Properties predicted by machine learning for materials that may not exist.

| crystal | space group | case | functional | remark | result |
|---|---|---|---|---|---|
| FrLaSe₂O₈ | #147 | - | ML-HSE | - | clamped-ion dielectric permittivity ε(∞) 2.52 |
| Ce4S3 | R-3m | - | ML-r²SCAN | - | intrinsic resistivity at 300 K 55 μΩ-cm |
| AuNb₇La₈O₃₀ | #194 | - | ML-r²SCAN | without LO-TO splitting | maximum zone-center phonon frequency (no LO-TO splitting) 860 cm-1 |
| Bi | #166 | As at infinite dilution | ML-r2SCAN+rVV10 | - | solution energy relative to the elemental solute 0.29 eV |
| BaHoSiN3 | P21 | at 300 K | ML-r²SCAN | - | lattice thermal conductivity κ_pure of isotopically pure material 4.5 W/mK |
| RhF₃ | #167 | N_F | ML-r2SCAN with HSE06 band edges | further charges may be stable | (0/1-) charge transition level above the VBM 2.75 eV |
| B₈H₂₄Cu₅P₃₄ | #2 | - | ML-r2SCAN+rVV10 | - | bulk modulus 22.4 GPa |
| PbTlOF | #129 | - | ML-r²SCAN | - | bulk modulus 24.5 GPa |
| Pbam Ca2SnO4(111) on R-3m Ca2PI(10-14), fit 2 | - | - | ML-r2SCAN+rVV10 with HSE06 band edges | - | VBO (Ca₂SnO₄ − Ca₂PI) -2.69 eV |
| non-crystalline B₁₆C₅₂N₁₉H₁₃ (at.%, 1.895 g/cm3) | - | - | ML-r2SCAN+rVV10 | a learned potential made the glass | Young's modulus 153 GPa |
| SnTi₂CaO₆ | #38 | (010)-oriented surface | ML-r²SCAN | - | surface energy σ 0.99 J m-2 |
| Zr₃Al₄ | #176 | (101̄0)-oriented surface | ML-r2SCAN+rVV10 | - | E_vac − EF 3.94 eV |
| GaSb₀.₅As₀.₅/In₀.₅₆₂₅Ga₀.₄₃₇₅As₀.₈₁₂₅Sb₀.₁₈₇₅ heterojunction (substrate: Zn₀.₆₂₅Cd₀.₃₇₅Se(001)) | - | - | ML-HSE06 with spin–orbit coupling | this method failed a lab check | CBO (In₀.₅₆₂₅Ga₀.₄₃₇₅As₀.₈₁₂₅Sb₀.₁₈₇₅ − GaAs₀.₅Sb₀.₅) -0.50 eV |
| Ga₄AuPt₃Sr₂ | #115 | - | ML-r²SCAN | - | E_f -0.86 eV per atom |
| a-Mg₈₄B₁₆ | - | - | ML-r²SCAN | a learned potential made the glass | energy of formation 0.08 eV per atom |
| non-crystalline Ga₂₀Ge₄Se₂₈S₄₈ | - | - | ML-r2SCAN+D3 | a learned potential made the glass | ΔEf -0.27 eV per atom |